C$_{19}$H$_{12}$INO (P2$_1$)
functional: ML-hybrid DFT (HSE06)
estimated band gap: 3.22 eV

GaAgTeS (I-42m)
functional: ML-DFT (r2SCAN)
orientation-averaged linear expansion coefficient α(300 K): 7.4 ppm/°C

AlMgBiSe$_4$ (P4/nnc)
functional: ML-HSE06, on the structure from r2SCAN
ε$_∞$ (HSE06): 7.56

Ga$_{0.75}$In$_{0.25}$As/Al$_{0.875}$In$_{0.125}$P on a (001) GaSb substrate
functional: ML-HSE06 + SOC
remark: this method failed a lab check
valence-band edge of In$_{0.25}$Ga$_{0.75}$As above that of In$_{0.125}$Al$_{0.875}$P: 0.58 eV

Nb in Al at 800 K
functional: ML-DFT (r2SCAN)
intergranular segregation free energy: -0.36 eV

FeRu$_2$F$_{16}$As$_2$ (Pbam)
functional: ML-r2SCAN+rVV10
estimated band gap: 0.45 eV

Ga$_2$Pt$_8$As (P4/mmm), neutral arsenic vacancy, As-rich growth conditions
functional: ML-DFT (r2SCAN)
E$_f$: 2.40 eV

IrV$_2$Ti (Ama2), (1 0 0)-oriented surface
functional: ML-DFT (r2SCAN)
surface energy: 2.77 J/m2

MgAu on GaSb(001)
functional: ML-r2SCAN with HSE06 band edges
remark: this method failed a lab check
n-type Schottky barrier height: 0.31 eV

Ru$_3$Cr gate electrode on a-HfSiO$_4$
functional: ML-DFT (r2SCAN)
remark: a learned potential made the glass; this method failed a lab check
effective gate work function φ$_m$,eff: 4.50 eV

Sb$_7$Li (C2/m), (4 0 -1)-oriented surface
functional: ML-r2SCAN+rVV10
surface energy: 0.39 J/m2

CaY5Rh6 (Immm), neutral Y vacancy, Y-rich
functional: ML-DFT (r2SCAN)
E$_f$: 3.65 eV